Source of all values: a machine-learned model estimating the named method's output, not calculations or measurements. Some random noise has been added.

Question: For substitutional Ba on the Be site in the first coordination shell of an empty Be lattice site in wurtzite BeO, what is the binding energy (drop in energy from two distant neutral defects to one neutral pair) in estimated HSE06? Answer: about 2.4 eV.
In estimated r2SCAN+rVV10, the relaxed work of separation (cost per unit area of detaching the film, with the impurity on the more favourable face) associated with Co(0001)/LaScO3(100) (orthorhombic perovskite structure) with H impurities at 3.6e14 cm⁻² between film and substrate (remark: this method failed a lab check: a work of adhesion's change between two substrates) is 1.3 J/m2.
The estimated HSE06 number for the complex binding energy (sum of the two neutral formation energies minus that of the neutral pair) of an interstitial Mo atom with an interstitial Nb atom as its nearest neighbour in zircon, ZrSiO4 is 1.5 eV.
For Au(111)/TiSi2(010) (C49 structure) with 1.1e15 atoms/cm² of Cl between film and substrate (remark: this method has passed no lab check, and failed one on pairs that react), the estimated r2SCAN+rVV10 interfacial work of separation is 0.32 J/m².
For reference, the estimated r2SCAN interfacial work of separation (both surfaces relaxed, impurity retained by the one that binds it more strongly) for the Ag(111)/fluorite-type NiSi2(111) junction incorporating Cl at an areal density of 10.0 nm^-2 (remark: not checked against measurements) is about 0.8 J/m2.
Question: For a vacancy decorated with one Mg and one Te on adjacent substitutional sites in silicon (remark: all defects neutral), what is the total vacancy-dopant binding energy in estimated HSE06? Answer: 5.6 eV.
Based on estimated HSE06, the sequential binding energy (energy with which the preformed neutral cluster holds one further neutral interstitial) for a complex of one vacancy and two In on adjoining lattice sites in silicon after capturing interstitial Ta is estimated at 1.8 eV.
Based on estimated r2SCAN, the dopant segregation energy (best interface site relative to the semiconductor interior, negative if the interface is preferred) for ZrRh3 on Si(001) with the Zr_i defect at the interface (remark: an idealized interface) is estimated at -3.1 eV.
For BeO in which a vacancy left by a missing O atom has captured an extra Pd atom between lattice sites (remark: all defects neutral), the binding energy expected from estimated HSE06 is about 6.8 eV.
If you need the relaxed separation energy per unit area for a film of Cu(001) on MoB(112) (α-MoB structure) with Cr at 10.4 atoms per nm² at the interface (remark: not checked against measurements), estimated r2SCAN gives 3.3 J/m2.
Here the relaxed separation work (lower of the values for leaving the impurity on the film or on the substrate) for the Au(001)/Nb2C(01-12) (anti-CdI2 structure) interface with B at 4.3 atoms per nm² (remark: this method has passed no lab check, and failed one on pairs that react) is given by estimated r2SCAN+rVV10 as about 3.66 J/m².
In estimated r2SCAN, the dopant segregation energy (best interface site relative to the semiconductor interior, negative if the interface is preferred) associated with Al occupying one Ge site at the plane of contact between Tl (hcp) and Ge(110) (remark: an idealized interface) is -0.37 eV.
With the estimated HSE06 functional, the pair binding energy (energy of the isolated neutral defects minus that of the neutral pair) for the Ni_Si substitutional defect with the Ag_Ge substitutional defect as its nearest neighbour in SiGe works out to 0.69 eV.
